Machine-learning estimates, not calculations

We ran ML-predicted r2SCAN+rVV10 on Fm-3m Ir2P(110) on Fm-3m Rh2P(110) and found that its interface separation energy is 4.67 J/m^2.
We ran ML-predicted r2SCAN+rVV10 on TaN(10-10) (P-62m) covered by MoSi2-type TaNi2(110) and found that its interface separation energy is 4.1 J/m^2.
We ran ML-predicted r2SCAN+rVV10 on rhombohedral Bi4Se3(0001) covered by cubic Nb3Pt(111) and found that its interface separation energy is 3.02 J/m^2.
We ran ML-predicted r2SCAN+rVV10 on tetragonal Pb2ZrTiO6(110) [perovskite (100)] covered by half-Heusler NbFeSb(100) and found that its interface separation energy is 1.76 J/m^2.
We ran ML-predicted r2SCAN+rVV10 on hexagonal WC(10-10) covered by cubic LaPt2(111) and found that its interface separation energy is 3.49 J/m^2.
We ran ML-predicted r2SCAN+rVV10 on tetragonal Zr3GeO8(001) covered by orthorhombic Ta5B6(010) (remark: this method failed a lab check: work of separation) and found that its interface separation energy is 1.64 J/m^2.
We ran ML-predicted r2SCAN+rVV10 on orthorhombic CaNb2O4(100) covered by cubic NdSe(100) (remark: this method failed a lab check: work of separation) and found that its interface separation energy is 1.11 J/m^2.
When cubic LaPd3(111) covered by bcc Cr(110) is calculated with ML-predicted r2SCAN+rVV10, the interface separation energy is 3.11 J/m^2.
We ran ML-predicted r2SCAN+rVV10 on cubic Ba3SnO(100) covered by cubic TmMg(100) and found that its interface separation energy is 1.72 J/m^2.
We ran ML-predicted r2SCAN+rVV10 on tetragonal HfO2(001) covered by tetragonal CaMoO4(001) and found that its interface separation energy is 1.4 J/m^2.
When rhombohedral RbNdO2(10-14) covered by Heusler Co2MnGe(111) is calculated with ML-predicted r2SCAN+rVV10 (remark: this method failed a lab check: work of separation), the interface separation energy is 1.46 J/m^2.
We ran ML-predicted r2SCAN+rVV10 on P6/mmm SrPd5(10-10) on Fd-3m LiGa(111) and found that its interface separation energy is 2.71 J/m^2.
When tetragonal HgCdTe2(001) [zincblende (100)] covered by cubic HfC(100) is calculated with ML-predicted r2SCAN+rVV10 (remark: this method failed a lab check: work of separation), the interface separation energy is 0.76 J/m^2.
We ran ML-predicted r2SCAN+rVV10 on Pnma SrTa2O6(001) on F-43m ZnSe(110) and found that its interface separation energy is 0.5 J/m^2.
When Amm2 BaTiO3(100) on P42/mnm MnO2(100) is calculated with ML-predicted r2SCAN+rVV10, the interface separation energy is 1.31 J/m^2.
We ran ML-predicted r2SCAN+rVV10 on B2 TiTc(100) covered by tetragonal MnAl(001) and found that its interface separation energy is 5.02 J/m^2.
We ran ML-predicted r2SCAN+rVV10 on Pd(111) in contact with NiSi2(110) (fluorite structure) (remark: this method has passed no lab check, and failed one on pairs that react) and found that its work of interfacial separation per unit area is 4.07 J/m^2.
We ran ML-predicted r2SCAN+rVV10 on cubic TiC(100) covered by hexagonal MgB2(10-11) and found that its interface separation energy is 2.76 J/m^2.
We ran ML-predicted r2SCAN+rVV10 on scheelite CaWO4(001) covered by cubic ZrB12(100) (remark: this method failed a lab check: work of separation) and found that its interface separation energy is 1.38 J/m^2.
We ran ML-predicted r2SCAN+rVV10 on P63/mmc Ti(0001) on Cmcm FeAl6(111) and found that its interface separation energy is 3.79 J/m^2.
We ran ML-predicted r2SCAN+rVV10 on orthorhombic Pd3B(010) covered by fcc Pt(111) and found that its interface separation energy is 3.06 J/m^2.
We ran ML-predicted r2SCAN+rVV10 on tetragonal Nb3Si2(110) covered by C15 ScNi2(110) and found that its interface separation energy is 4.72 J/m^2.
When Pm-3m LaPb3(100) on Fd-3m LaNi2(110) is calculated with ML-predicted r2SCAN+rVV10, the interface separation energy is 1.95 J/m^2.
We ran ML-predicted r2SCAN+rVV10 on orthorhombic Ag2SeO4(001) covered by spinel Mg2GeO4(111) and found that its interface separation energy is 1.92 J/m^2.
When Fm-3m Cu(111) on Pm-3m NbRh3(111) is calculated with ML-predicted r2SCAN+rVV10, the interface separation energy is 3.97 J/m^2.
We ran ML-predicted r2SCAN+rVV10 on orthorhombic SrH2(100) covered by hexagonal WN(0001) (remark: this method failed a lab check: work of separation) and found that its interface separation energy is 2.43 J/m^2.
When cubic CdTe(110) covered by rock-salt LaBi(100) is calculated with ML-predicted r2SCAN+rVV10 (remark: this method failed a lab check: work of separation), the interface separation energy is 0.51 J/m^2.
We ran ML-predicted r2SCAN+rVV10 on cubic ScSb(100) covered by tetragonal CoGa3(001) and found that its interface separation energy is 1.67 J/m^2.
We ran ML-predicted r2SCAN+rVV10 on monoclinic Pt6Si5(001) covered by orthorhombic Co2Si(001) and found that its interface separation energy is 3.62 J/m^2.
We ran ML-predicted r2SCAN+rVV10 on cubic TiC(100) covered by bcc Cr(110) and found that its interface separation energy is 3.55 J/m^2.
When cubic Rb2PbCl6(111) covered by tetragonal ZrO2(101) is calculated with ML-predicted r2SCAN+rVV10, the interface separation energy is 0.49 J/m^2.
When rhombohedral Sr2NBr(0001) covered by cubic BaNbO3(110) is calculated with ML-predicted r2SCAN+rVV10 (remark: this method failed a lab check: work of separation), the interface separation energy is 0.63 J/m^2.